Neural-network predictions (not calculations)

| Crystal | Space group | System | Theory | Remark | Result |
|---|---|---|---|---|---|
| GaSb (111)A (F-43m)/WSe2 (0001) (P63/mmc) | - | - | ML-r²SCAN+rVV10 with HSE06 band edges | - | valence band offset of the film with respect to the substrate 0.95 eV |
| Ge2Pt3O10 | P42/m, tetragonal | - | ML-rev-vdW-DF2 | - | predicted band gap Eg 1.15 eV |
| Ga0.8125Al0.1875N/Ga0.8125In0.1875N heterostructure grown on AlN(10−10) | - | - | ML-HSE06 + spin-orbit coupling | this method failed a lab check | conduction band offset of the second layer with respect to the first layer -0.75 eV |
| SbP15Se16 | Cm, monoclinic | - | ML-DFT-r2SCAN | - | electronic dielectric constant 7.09 |
| Ti3Ir contact to AlN (000-1) | - | - | ML-r²SCAN with HSE06 band edges | this method failed a lab check | electron barrier height 1.61 eV |
| Al3V2Fe3As8 | I-4, tetragonal | - | ML-DFT-r2SCAN | - | predicted band gap Eg 0.00 eV |
| La2Rh4Si3P | I4mm | - | ML-DFT-r2SCAN | - | unscreened plasma frequency 3.53 eV |
| Na2Lu3(TeO3)4Cl3 | Fmmm, orthorhombic | - | ML-DFT-r2SCAN | - | average electron effective mass 1.03 mₑ |
| NaNb0.5Ta0.5O3/BaSnO3 heterostructure grown on Ca0.5Pb0.5Zr0.5Hf0.5O3(001) | - | - | an ML model of a dielectric-dependent hybrid + spin-orbit coupling | this method failed a lab check | valence band offset of the first layer with respect to the second layer 0.63 eV |
| RbGaI3 | P21/c, monoclinic | - | ML-DFT-r2SCAN | - | predicted band gap Eg 2.97 eV |
| Hf3TiGe4 | Fm-3m | - | ML-DFT-r2SCAN | - | unscreened plasma frequency 2.88 eV |
| In0.3125Ga0.6875As0.75Sb0.25/In0.125Al0.6875Ga0.1875As0.625Sb0.375 heterostructure grown on In0.25Al0.75P(001) | - | - | ML-HSE06 + spin-orbit coupling | this method failed a lab check | valence band offset of the first layer with respect to the second layer 0.23 eV |
| In2O(PO4) | P-1, triclinic | nitrogen at the oxygen position, defect formation energy minimized over growth conditions | ML-r²SCAN with HSE06 band edges | further charges may be stable | defect formation enthalpy with the Fermi energy at midgap 1.78 eV |
| Zn2B2O5 | P-1 | - | ML-DFT-HSE06 | - | predicted band gap Eg 5.40 eV |
| I4/mcm Fe2B(101) on P3221 SiO2(10-11), fit 2 | - | - | ML-r²SCAN+rVV10 with HSE06 band edges | this method failed a lab check | electron barrier height 3.46 eV |
| crystalline Nb3CaN4/a-HfSiO4 | - | - | ML-DFT-r2SCAN | a learned potential made the glass; this method failed a lab check | eWF 3.82 eV |
| amorphous SiO2/HfO2 with a mixed-oxide dipole layer (75% Tl, 25% Ba) | - | - | ML-DFT-r2SCAN | a learned potential made the glass; this method failed a lab check; the HfO2 is largely crystalline | ΔVth -1.244 V |
| CaTa2Sb2O9 | Fmm2, orthorhombic | - | ML-DFT-r2SCAN | - | formation energy per atom -2.56 eV/atom |
| Hf2ZrPt4Sb4 | C2, monoclinic | - | ML-DFT-r2SCAN | - | electronic dielectric constant 16.3 |
| Ni3Se | Fm-3m, cubic | - | ML-DFT-r2SCAN | - | mean linear CTE at room temperature 18.3 ×10⁻⁶ K⁻¹ |
| K2MgGeO4 | C2221, orthorhombic | (0 1 0) face | ML-DFT-r2SCAN | - | r²SCAN adsorption energy of H 0.94 eV |
| film of Ta (110) on SrMoO4 (001) | - | - | ML-r²SCAN+rVV10 with HSE06 band edges | - | electron barrier height 0.71 eV |
| film of Re (0001) on Mo-terminated Mo2B (001) | - | - | ML-r²SCAN+rVV10 | this method failed a lab check | reversible work per unit area to separate the interface into two free surfaces 5.70 J m-2 |
| NiZn3 | P-6m2, hexagonal | - | ML-DFT-r2SCAN | - | unscreened plasma frequency 7.00 eV |